Machine-learning estimates, not calculations

- monoclinic HfO2, one Y atom in place of a host Hf atom as a nearest neighbour of the Li interstitial: ML-predicted HSE06 neutral complex dissociation energy 5.28 eV
- alpha-quartz GeO2 (P3121), Y on Ge's site next to interstitial Na: estimated HSE06 (remark: shallow levels aren't counted) transition level below conduction band (+1/0) 4.17 eV
- monoclinic ZrO2 (P21/c), Ga on Zr's site next to interstitial Cl: ML-HSE06 charge-conserving binding energy for Ga_Zr(-1) + Cl_i(+1) → Ga_Zr–Cl_i(0) 1.07 eV
- diamond cubic Si (Fd-3m), Ag on Si's site next to interstitial Co: ML-HSE06 charge-neutral pair binding energy 1.4 eV